# Estimates from a network trained on simulations for real and hypothetical materials

[ML-r2SCAN] crystalline CuZrN2 on a-HfO2 (remark: a learned potential made the glass): unrelaxed work of separation = 2.24 J/m²
[ML-r2SCAN] HfW on a-HfO2 (remark: a learned potential made the glass): unrelaxed work of separation = 3.71 J/m²
[ML-r2SCAN] largely disordered Ni3Zr on a-HfSiO4 (remark: a learned potential made the glass): unrelaxed work of separation = 2.52 J/m²
[ML-r2SCAN] crystalline NbPt on a-HfO2, with 4.5 O/nm² at the interface (remark: a learned potential made the glass): unrelaxed work of separation = 3.64 J/m²
[ML-r2SCAN] Al3Zn on a-Al2O3 (remark: a learned potential made the glass): unrelaxed work of separation = 1.61 J/m²
[ML-r2SCAN] Ag3Mo on a-HfO2, with 4.5 O/nm² at the interface (remark: a learned potential made the glass): unrelaxed work of separation = 2.53 J/m²
[ML-r2SCAN] Bi3Lu on a-HfO2, with 4.5 O/nm² at the interface (remark: a learned potential made the glass): unrelaxed work of separation = 3.41 J/m²
[ML-r2SCAN] Nb3Ir on amorphous Al2O3 (remark: a learned potential made the glass): unrelaxed work of separation = 2.70 J/m²
[ML-r2SCAN] AlCd on amorphous SiO2 (remark: a learned potential made the glass): unrelaxed work of separation = 0.31 J/m²
[ML-r2SCAN] W3Hf on a-HfO2 (remark: a learned potential made the glass): unrelaxed work of separation = 3.45 J/m²
[ML-r2SCAN] SbRu on amorphous SiO2 (remark: a learned potential made the glass): unrelaxed work of separation = 0.04 J/m²
[ML-r2SCAN] crystalline AlV on a-ZrO2 (remark: a learned potential made the glass): unrelaxed work of separation = 2.78 J/m²
[ML-r2SCAN] crystalline Re3Zn on amorphous Al2O3 (remark: a learned potential made the glass): unrelaxed work of separation = 1.61 J/m²
[ML-r2SCAN] Si3Ta on a-ZrO2, with 2 O/nm² at the interface (remark: a learned potential made the glass): unrelaxed work of separation = 2.69 J/m²
[ML-r2SCAN] crystalline VTlN2 on a-ZrO2, with 7 O/nm² at the interface (remark: a learned potential made the glass): unrelaxed work of separation = 3.09 J/m²
[ML-r2SCAN] Os on a-SiO2 (remark: a learned potential made the glass): unrelaxed work of separation = 0.82 J/m²